Estimated by a model fitted to DFT

HfZrO4 (Pc), Ti_Hf-W_Zr complex, an ordered alloy; surrogate HSE06; fixed-charge binding energy (q = +1): 0.21 eV